Learned estimates of DFT results (not simulated directly)

Task: estimate the ML-r2SCAN result for monoclinic In3Ni2Ca2Ge (space group Cm).
Answer: mass per unit volume 6.26 g/cm^3

Q: What does ML-r2SCAN give for tetragonal Ir3Ni4Ga10Zn5Ca (space group P-42m)?
A: The ε2^inter(3 eV) is 14.5.